Values estimated by a neural network for possibly hypothetical materials

When LiGaH13C8N9 (P2_1/c) is calculated with ML-HSE06 hybrid DFT, the estimated energy gap is 6.47 eV. When Ra2CaS3 (Pnma) is calculated with ML-HSE06 hybrid DFT, the estimated energy gap is 3.34 eV. When Ho4Sb2Se9 (C2/m) is calculated with ML-DD-r2SCANH with spin-orbit coupling (remark: 4f levels left out), the estimated energy gap is 1.58 eV. When La8TlCuGe2Sb4Se6 (I-4) is calculated with ML-G0W0 with spin-orbit coupling, the estimated energy gap is 0.62 eV. When K2Sn2Se5 (C2/c) is calculated with ML-HSE06 hybrid DFT, the estimated energy gap is 1.84 eV. When CaAl2BeO5 (C2/c) is calculated with ML-DD-RSH-CAM with spin-orbit coupling, the estimated energy gap is 8.51 eV. We ran ML-HSE06 hybrid DFT on BiInTeO6 (P-31c) and found that its estimated energy gap is 3.31 eV. We ran ML-HSEsol on K16GeTe7S16 (Cmm2) and found that its estimated energy gap is 1.91 eV. We ran ML-HSE06 hybrid DFT on CuGe2S2 (C2/m) and found that its estimated energy gap is 0.00 eV. We ran ML-HSE06 hybrid DFT on KVS(PS4) (Pna2_1) and found that its estimated energy gap is 2.25 eV. We ran ML-HSE06 hybrid DFT on Tb4Y3P3S6 (P4_2/mnm) (remark: 4f levels left out) and found that its estimated energy gap is 0.56 eV. We ran ML-HSE06 hybrid DFT on K3TlNp2S6 (C2/m) and found that its estimated energy gap is 1.27 eV. We ran ML-G0W0 with spin-orbit coupling on Ga2SiTe5 (C2/m) and found that its estimated energy gap is 1.12 eV. We ran ML-DD-r2SCANH with spin-orbit coupling on ScAlTeO6 (P312) and found that its estimated energy gap is 6.60 eV. When LaV2GaO8 (C2) is calculated with ML-HSE06 hybrid DFT, the estimated energy gap is 4.72 eV. When Ca2PdO4 (P4_122) is calculated with ML-HSE06 hybrid DFT, the estimated energy gap is 3.01 eV. We ran ML-GW (G₀W₀@r2SCAN) on K3Cd4VTe8 (P1) and found that its estimated energy gap is 1.30 eV. When Cd5Zn(OH)Se5Cl (Pm) is calculated with ML-HSE06+D3, the estimated energy gap is 1.68 eV. We ran ML-HSE06 hybrid DFT on SbYF6 (P-6) and found that its estimated energy gap is 6.04 eV. We ran ML-HSE06 hybrid DFT on As2Se5 (arsenic pentaselenide) (P2_1/c) and found that its estimated energy gap is 2.01 eV. When GaFeAlO4 (P2) is calculated with ML-HSE06 hybrid DFT, the estimated energy gap is 2.48 eV. We ran ML-HSE06 hybrid DFT on Ba3HfTh2RuO9 (Pmm2) and found that its estimated energy gap is 1.01 eV. We ran ML-HSE06 hybrid DFT on Sn2Te6SeS3O (P2_1) and found that its estimated energy gap is 0.91 eV. When MgAl2As2 (R-3m) is calculated with ML-HSE06 hybrid DFT, the estimated energy gap is 0.21 eV. We ran ML-HSE06 hybrid DFT on LaYGa2O6 (P2_1/m) and found that its estimated energy gap is 5.55 eV. When Hf25Te52 (R-3) is calculated with ML-HSE06 hybrid DFT, the estimated energy gap is 0.00 eV. When Pr7ScNb8O32 (C2) is calculated with ML-HSE06 hybrid DFT (remark: 4f levels left out), the estimated energy gap is 5.31 eV. When CsAsS (R-3) is calculated with ML-evGW0, the estimated energy gap is 3.33 eV. When LiY2UO6 (P21/c) is calculated with ML-HSE06 hybrid DFT, the estimated energy gap is 4.01 eV. When BaSr2As2S6 (Cc) is calculated with ML-HSE06 hybrid DFT, the estimated energy gap is 3.08 eV. We ran ML-HSE06 hybrid DFT on KNaCuH4O4 (P-1) and found that its estimated energy gap is 4.23 eV. We ran ML-HSE06 hybrid DFT on Mg3TaBe2B26 (P1) and found that its estimated energy gap is 0.71 eV.